compound & symmetry & theory & remark & result \\
\hline
Mg₂NbCdNO₂ & Cm & ML-r2SCAN+U & - & heat of formation -1.86 eV/atom \\
a-Zr–As–B (11 at.% Zr, 45 at.% As and 44 at.% B) & - & ML-r2SCAN & a learned potential made the glass & DC dielectric constant 16.7 \\